Estimates, from a fitted model

For each compound: ML-estimated total thermal conductivity [W/m·K]; ML-estimated formation enthalpy [eV atom⁻¹]; ML-estimated tensile modulus [GPa]
CaFe2Bi2 is 5.7, -0.18, 60
Sb3Si6Cl7O13 is 1.95, -2.22, 36.8
Ca2LuTaO6 is 2.72, -3.51, 211
ZrNiBi is 12.2, -0.48, 134
P-43m Cu3NbO3.89Se0.11 is 1.63, -1.50, 68
KYI4 is 0.64, -1.62, 15.4
Eu2PCl is 2.11, -1.99, 60
Pnma CoSb0.3P0.7 is 19.5, -0.44, 226